ML-r2SCAN predicts that TiPdGe on InAlP2(001) has an interface energy per unit area of 0.49 J/m^2. ML-r2SCAN gives the FeCo2Si–silicon(110) interface an interface energy per unit area of 2.13 J/m^2. ML-r2SCAN gives the Ca5Ag3–silicon(001) interface an interface energy per unit area of -0.15 J/m^2. ML-r2SCAN predicts that the YNi5–cadmium sulfide (10-10) interface has an interface energy per unit area of -0.27 J/m^2. ML-r2SCAN predicts that the VPt2–aluminum arsenide (001) interface has an interface energy per unit area of 0.53 J/m^2. ML-r2SCAN gives Cr3Si on BAs(110) an interface energy per unit area of 2.28 J/m^2. ML-r2SCAN gives the YPt2–3C-SiC(001) interface an interface energy per unit area of 1.11 J/m^2. ML-r2SCAN gives Mo3Si on N-terminated diamond(110) an interface energy per unit area of 5.07 J/m^2. ML-r2SCAN predicts that the ScNiGa2–β-Ga2O3(-201) interface has an interface energy per unit area of -1.45 J/m^2. ML-r2SCAN predicts that the ZrIr3–silicon(111) interface has an interface energy per unit area of -0.28 J/m^2. ML-r2SCAN gives the Nb3Te–gallium arsenide (001) interface an interface energy per unit area of 0.46 J/m^2. ML-r2SCAN predicts that MoN on GaN(000-1) has an interface energy per unit area of -2.00 J/m^2. ML-r2SCAN predicts that V2Ga5 on AlN(000-1) has an interface energy per unit area of 1.98 J/m^2. ML-r2SCAN predicts that the chromium monogermanide–cadmium telluride (001) interface has an interface energy per unit area of 1.32 J/m^2. ML-r2SCAN gives the lanthanum dihydride–silicon(110) interface, with Sc segregation an interface energy per unit area of -0.21 J/m^2. ML-r2SCAN predicts that the NbPd3–cadmium selenide (000-1) interface has an interface energy per unit area of 0.71 J/m^2.